ML estimates for real and hypothetical materials (not simulated directly):

Pt₂Cr₂Zn₆TiO₁₁ [P312]
functional: ML-r2SCAN+U+rVV10
G-modulus: 58 GPa

Li₂RbK₆Sb₃S₁₂ [Cmmm]
functional: ML-r2SCAN+rVV10
predicted bandgap energy: 2.32 eV

amorphous 48ZnO-17In₂O₃-21.1MgO-14SnO₂ (mol%)
functional: ML-r2SCAN
remark: a learned potential made the glass
static relative permittivity: 13.9

BiNiY [Pnma], (103) surface plane
functional: ML-r2SCAN
oxygen adsorption energy calculated with the r²SCAN functional: -1.93 eV

Nb₂ZrN₄ [P6₃/mmc], (213̄0) surface plane
functional: ML-r2SCAN+rVV10
surface energy σ: 2.37 J m-2

MnAu2F8 [P21/c]
functional: ML-HSE06
predicted bandgap energy: 2.62 eV

C₁₄Cs₁₂N₂O₂ [Pc]
functional: ML-HSE06
predicted bandgap energy: 1.05 eV

HfSe₂ monolayer in contact with PdTe₂
functional: ML-r2SCAN+rVV10
rigid work of separation: 0.26 J m-2

SrCsPO₄ [P2₁/m]
functional: ML-HSE06
predicted bandgap energy: 6.46 eV

NdGa₂(101̄1) [P6/mmm] contact to CdSe(110) [F4̄3m]
functional: ML-r2SCAN+rVV10 with HSE06 band edges
remark: this method failed a lab check; 4f levels left out
n-SBH: -0.25 eV

C₆H₁₄N₄O₈S₂ [Cc]
functional: ML-r2SCAN+rVV10
predicted bandgap energy: 4.04 eV

Hg₀.₀₆₂₅Zn₀.₉₃₇₅Se₀.₅Te₀.₅/Ga₀.₇₅Al₀.₂₅Sb heterojunction on a (001) In₀.₇₅Ga₀.₂₅As substrate
functional: ML-HSE06+SOC
remark: this method failed a lab check
electron barrier from Hg₀.₀₆₂₅Zn₀.₉₃₇₅Se₀.₅Te₀.₅ into Al₀.₂₅Ga₀.₇₅Sb: 0.25 eV

Sc8Nb2Ni6GeC7 [P1]
functional: ML-r2SCAN
formation energy: -0.58 eV atom⁻¹

Cu₂Li₂O₃ [R3]
functional: ML-PBEsol+U
high-frequency relative permittivity: 6.14

β-In0.5Ga1.5O3/β-Al0.75In0.25GaO3 on β-AlIn0.25Ga0.75O3(001)
functional: an ML model of a dielectric-dependent hybrid+SOC
remark: this method failed a lab check
electron barrier from β-In₀.₅Ga₁.₅O₃ into β-Al₀.₇₅In₀.₂₅GaO₃: 0.81 eV

MnLu₂S₄ thiospinel, at a temperature of 300 K
functional: ML-r2SCAN
lattice thermal conductivity without isotope scattering: 7.6 W/(m K)

MoV₄Si₇ [I4̄m2]
functional: ML-r2SCAN
bulk elastic modulus: 200 GPa

GaCu₁₆B₁₅S₃₂ [P4̄]
functional: ML-r2SCAN
G-modulus: 65 GPa

Rb4Be3O5 [C2/c], neutral O vacancy, O-rich
functional: ML-r2SCAN
formation enthalpy: 6.28 eV

amorphous Zr83La17 oxynitride with 50% N
functional: ML-r2SCAN
remark: a learned potential made the glass
static relative permittivity: 29.0

Ir₄Co₂GaTa [Fm3̄m]
functional: ML-r2SCAN
bulk elastic modulus: 274 GPa

Na2Nb2Te3S [P3m1]
functional: ML-r2SCAN
average electron effective mass: 0.62 m₀

Cu₄PtPd₂ [P3̄m1]
functional: ML-r2SCAN
predicted bandgap energy: 0.00 eV

AlS₂ [P2₁/c], at a temperature of 300 K
functional: ML-r2SCAN
lattice thermal conductivity without isotope scattering: 7.7 W/(m K)

amorphous 53HfO₂-30SiO₂-17MgO (mol%)
functional: ML-r2SCAN
remark: a learned potential made the glass
static relative permittivity: 12.3

Ni₃Fe₆Zn₈Y₂ [R3̄m]
functional: ML-r2SCAN
free-carrier plasma frequency: 3.16 eV

Te₄W₆S₂₁O₃ [P1]
functional: ML-HSE06+D3
remark: without LO-TO splitting
maximum zone-center phonon frequency (no LO-TO splitting): 764 cm-1

amorphous Si₀.₆₈La₀.₂₁Sr₀.₁₁O₁.₄₅₈N₀.₂₁₈
functional: ML-HSE06
remark: a learned potential made the glass
predicted energy gap including band tails: 4.81 eV

Ge [R3̄m], isolated Zr solute atom
functional: ML-r2SCAN+rVV10
enthalpy of dissolution of the solute from its elemental form: 0.65 eV

amorphous Hf20Ni26P39La15
functional: ML-r2SCAN
remark: a learned potential made the glass; the modulus is about 15% above a fully relaxed glass's
Young's modulus of elasticity: 103 GPa

BiAg₂AcO₂S₂ [P4mm]
functional: ML-r2SCAN
remark: without LO-TO splitting
maximum zone-center phonon frequency (no LO-TO splitting): 447 cm-1

amorphous Ge₃₁Ga₆S₃₄Te₂₉
functional: ML-r2SCAN+D3
remark: a learned potential made the glass
predicted bandgap energy with band tails omitted: 1.30 eV